Estimates, from a fitted model

Table. ML-estimated Debye temperature [kelvins].
AgRhSe2 185
PdSn3Zr5 303
Tl0.99In0.01 78.1
monoclinic Ni0.05Zr0.95Hf0.05Te3 (P2_1/m) 184
Ba0.85Ir3.6Os0.4As12 308
Ba0.85Ir3.2S0.8Sn12 229
Ge4Lu4Ni2Tl 274
Mg3Al2 406